# Properties predicted by machine learning for possibly hypothetical materials

At the ML-r2SCAN meta-GGA level, a-Si₀.₉₁Sc₀.₀₉O₀.₅₃N₀.₉₅ (remark: a learned potential made the glass) shows a total dielectric constant (electronic + ionic) of 8. According to ML-r2SCAN meta-GGA, a-SiO₂–CaO–BaO (43 mol% SiO₂, 31 mol% CaO, 26 mol% BaO) (remark: a learned potential made the glass) has a total dielectric constant (electronic + ionic) of 10. At the ML-r2SCAN meta-GGA level, a-TiO₂-ZrO₂-HfO₂ (molar ratio 44:35:21) (remark: a learned potential made the glass) shows a total dielectric constant (electronic + ionic) of 25. At the ML-r2SCAN meta-GGA level, a-SiO₂–Li₂O (89.5 mol% SiO₂, 10.5 mol% Li₂O) (remark: a learned potential made the glass) shows a total dielectric constant (electronic + ionic) of 4.7. According to ML-r2SCAN meta-GGA, a-CaO (remark: a learned potential made the glass) has a total dielectric constant (electronic + ionic) of 14. At the ML-r2SCAN meta-GGA level, a-Zr₀.₄₄Al₀.₃₂Hf₀.₂₄O₁.₁₆N₀.₄₅ (remark: a learned potential made the glass) shows a total dielectric constant (electronic + ionic) of 21. According to ML-r2SCAN meta-GGA, a-Si₀.₇₃Al₀.₂₇O₀.₈₄N₀.₆₉ (remark: a learned potential made the glass) has a total dielectric constant (electronic + ionic) of 7.1. According to ML-r2SCAN meta-GGA, a-ZnO–SiO₂–WO₃–B₂O₃ (47.9 mol% ZnO, 29.8 mol% SiO₂, 16 mol% WO₃, 6.4 mol% B₂O₃) (remark: a learned potential made the glass) has a total dielectric constant (electronic + ionic) of 8. At the ML-r2SCAN meta-GGA level, a-SnO₂–La₂O₃–HfO₂ (69.2 mol% SnO₂, 25.8 mol% La₂O₃, 5 mol% HfO₂) (remark: a learned potential made the glass) shows a total dielectric constant (electronic + ionic) of 18. At the ML-r2SCAN meta-GGA level, a-B₂₈Se₅₀S₂₂ (at.%) (remark: a learned potential made the glass) shows a total dielectric constant (electronic + ionic) of 6.3. According to ML-r2SCAN meta-GGA, amorphous Zn78Ta11W11 oxide (remark: a learned potential made the glass) has a total dielectric constant (electronic + ionic) of 15. At the ML-r2SCAN meta-GGA level, a-Si₀.₄₆Al₀.₄₅B₀.₀₉O₁.₁₅N₀.₃₈ (remark: a learned potential made the glass) shows a total dielectric constant (electronic + ionic) of 6.8.